Source of all values: a machine-learned model estimating the named method's output, not calculations or measurements. Some random noise has been added.

Going by surrogate HSE06, the pairing energy (isolated neutral defects minus neutral pair, positive if bound) for Sr occupying one Sc site and one P atom in place of a host O atom side by side in bixbyite Sc2O3 should be about 1.1 eV.
Entry for substitutional Be on the Si site at the boundary between Si(111) and a film of Pt2Si (remark: an idealized interface): surrogate r2SCAN best-site segregation energy = -0.5 eV.
The impurity-modified work of separation that surrogate r2SCAN+rVV10 assigns to the In(101)-on-VSi-ended V3Si(001) (A15 structure) interface carrying B at 0.33 monolayer coverage (remark: this method has passed no lab check, and failed one on pairs that react) is 2.04 J/m2.
The surrogate HSE06 number for the interstitial-to-cluster binding energy of one Cl atom in an interstitial position held at a vacant site bordered by four Se in substitutional positions in silicon (remark: all defects neutral) is 1.3 eV.
The pairwise binding energy for a single Sn atom replacing Ge directly beside one B atom in an interstitial position in SiGe (F-43m) (remark: all defects neutral), according to surrogate HSE06, is about 0.40 eV.
According to surrogate HSE06, the defect binding energy (pair and separate parts all uncharged, positive means bound) for the first-neighbour pair formed by substitutional Li on the C site and a single Na interstitial in diamond equals 8.33 eV.
